Machine-learning estimates, not calculations

Formula	Theory	Remark	Work of separation [J/m²]
Al3Sc(111)/MnP-type NiSi(210) stack	ML-r²SCAN+rVV10	this method has passed no lab check, and failed one on pairs that react	2.65
film of B2 YbIn(100) on body-centered cubic W(111)	ML-r²SCAN+rVV10	-	3.44
film of orthorhombic PtGe2(010) on face-centered cubic Pt(111)	ML-r²SCAN+rVV10	-	3.32
film of cubic KCl(110) on orthorhombic Rb2PtS2(011)	ML-r²SCAN+rVV10	-	0.52
film of tetragonal TiSb2(112) on cubic K2SiF6(111)	ML-r²SCAN+rVV10	this method failed a lab check: work of separation	0.37
film of rhombohedral La4Ti3O12(0001) on rhombohedral Ba3As2O8(0001)	ML-r²SCAN+rVV10	-	1.36
P3121 BeF2(10-10) on C2/m AlWO4(20-1)	ML-r²SCAN+rVV10	-	1.16
film of anti-K2NiF4-type Ca4Bi2O(001) on B1 MgO(100)	ML-r²SCAN+rVV10	-	0.47
Cd(0001)/Zr-terminated 211 MAX-type Zr2SnC(0001) stack	ML-r²SCAN+rVV10	this method has passed no lab check, and failed one on pairs that react	2.65
film of C49 HfGe2(001) on orthorhombic GaO2H(100)	ML-r²SCAN+rVV10	this method failed a lab check: work of separation	0.72
R-3m As(0001) on I41/a CaZnF4(112)	ML-r²SCAN+rVV10	this method failed a lab check: work of separation	0.44
film of fcc Cu(100) on hexagonal Re(0001)	ML-r²SCAN+rVV10	-	3.95
Zn(0001)/ζ-Fe2N-type V2C(111) stack	ML-r²SCAN+rVV10	this method has passed no lab check, and failed one on pairs that react	2.69
Ag(001) on Mo5Si3(101) (W5Si3 structure)	ML-r²SCAN+rVV10	this method has passed no lab check, and failed one on pairs that react	2.37
film of trigonal Sb2Te(0001) on L12 ThRh3(111)	ML-r²SCAN+rVV10	-	2.29
film of NaCl-type KH(110) on trigonal Si3N4(10-10)	ML-r²SCAN+rVV10	-	1.99
film of hexagonal NbSi2(0001) on cubic SrMg(110)	ML-r²SCAN+rVV10	-	1.97
film of D8m W5Si3(100) on β-TeO3(10-11)	ML-r²SCAN+rVV10	this method failed a lab check: work of separation	4.85
film of cubic InP(100) on anticotunnite Cs2S(001)	ML-r²SCAN+rVV10	-	0.72
P63/mmc Sr(10-10) on Fm-3m SrCl2(111)	ML-r²SCAN+rVV10	this method failed a lab check: work of separation	0.25
I4/mmm In(110) on Pm-3m TmMg(100)	ML-r²SCAN+rVV10	-	2.37
R3m KNO3(11-20) on R-3m RbSmO2(10-14)	ML-r²SCAN+rVV10	-	0.6
film of hexagonal WB2(0001) on L12 VRh3(111)	ML-r²SCAN+rVV10	-	5.65
film of cubic CoSi2(111) on trigonal AgScSe2(0001)	ML-r²SCAN+rVV10	this method failed a lab check: work of separation	1.39